Estimated by a model fitted to DFT

ML-r²SCAN+rVV10 predicts that a RuAl(110)/BaF2(111) stack (remark: this method failed a lab check: work of separation) has a work of separation of 0.59 J/m².